Compound  Space group  System  Theory  Remark  Result
Cr4K8N2O24U  P-1  at 300 K  ML-r2SCAN  -  isotopically pure lattice thermal conductivity 0.6 W/(m·K)
Hf3PdSb8  R-3  -  ML-r2SCAN  -  rigidity modulus 44 GPa
Au3Ta  P4/mmm  -  ML-r2SCAN  -  Drude plasma energy ħΩ_p 6.4 eV
LiPRb2  Cmcm  -  ML-r2SCAN+rVV10  -  rigidity modulus 8 GPa
amorphous 46In2O3·27.7SnO2·26.3HfO2  -  -  ML-r2SCAN+rVV10  a learned potential made the glass  Young's modulus E 117 GPa
LiVO3  Pbcn  (110) surface  ML-r2SCAN  -  ionisation energy 8.4 eV
Ag3Bi6O29Ti3V5(001)  C2/m  from the bulk band edges  ML-r2SCAN  -  ionisation energy 6.0 eV
Bi16Rh7Ti6(551)  Fm-3m  -  ML-r2SCAN  -  surface energy σ 0.6 J/m²
Fe3MnTa2  P63/mmc  -  ML-r2SCAN, quasi-harmonic to first order  -  mean linear thermal expansion coefficient at 300 K from r2SCAN 7 ×10⁻⁶ K⁻¹
Li2PdZn  F-43m  -  ML-r2SCAN  without LO-TO splitting  highest phonon wavenumber at q = 0 (without LO–TO splitting) 401 1/cm
CaFe–amorphous ZrO2 interface  -  -  ML-r2SCAN  a learned potential made the glass; this method failed a lab check  effective work function of the metal on the dielectric 3.5 eV
AsBi5S4  Immm  -  ML-r2SCAN  -  Drude plasma energy ħΩ_p 5.3 eV
amorphous Hf72Si28 oxynitride with 43% N  -  -  ML-r2SCAN+rVV10  a learned potential made the glass  Young's modulus E 154 GPa
La4Si4PdRh3  R3m  Rh and Si on each other's sites, charge: 0  ML-r2SCAN  -  ΔE for site exchange of a nearby atom pair 1.1 eV
cubic ScS(100) on an orthorhombic AlGaN2(110) [wurtzite (10-10)] substrate, coincidence cell 2  -  -  ML-r2SCAN+rVV10 with HSE06 band edges  this method failed a lab check  φBn 1.5 eV
amorphous Mg37As3Te60  -  -  ML-r2SCAN  a learned potential made the glass  static dielectric constant 15
Ba2S2Se2Zr  Pnma  -  ML-r2SCAN  -  formation energy per atom -2.1 eV per atom
amorphous N37H22B23Si18 at 2.051 g/cm³  -  -  ML-r2SCAN  a learned potential made the glass  static dielectric constant 6.0
C49 ZrSi2(010) on a tetragonal ThOTe(001) substrate, coincidence cell 2  -  -  ML-r2SCAN+rVV10 with HSE06 band edges  this method failed a lab check  φBn -0.3 eV
a-SiO2/(V,Ba)Ox/a-HfO2 (V:Ba = 75:25 in the interlayer)  -  -  ML-r2SCAN  a learned potential made the glass; this method failed a lab check; the HfO2 is largely crystalline  threshold voltage shift -0.59 V
cubic DyH2(111) grown on hexagonal MoTe2(0001), coincidence cell 2  -  -  ML-r2SCAN+rVV10  this method failed a lab check  work of separation 0.8 J/m²
P2Pb3S18Se4  P31  -  ML-r2SCAN and r2SCAN+rVV10  -  optical dielectric constant 6.1
Pm-3m BaNbO3(100) on P4mm BaTiO3(210)  -  -  ML-r2SCAN+rVV10  this method failed a lab check  work of separation 2.3 J/m²
C15 CeOs2(111)  -  -  ML-r2SCAN  -  vacuum work function 2.7 eV